Estimates from a network trained on simulations for materials that may not exist (not first-principles results)

[ML-DFT-r2SCAN] CsPdH3 in P63/mmc: predicted band gap = 1.36 eV